Values estimated by a neural network for real and hypothetical materials (not simulated directly)

formula, method, remark, electron barrier from the first layer into the second layer [eV]
"Ge0.5625Si0.4375/CdSe0.125S0.875 heterojunction, strained to Zn0.375Cd0.625Se (001)", ML-HSE06 with spin–orbit coupling, this method failed a lab check, -0.08